{"compound": "orthorhombic CuGdCaF2S", "space_group": "No. 63", "method": "ML-r2SCAN", "hole mass [m_e]": 1.6}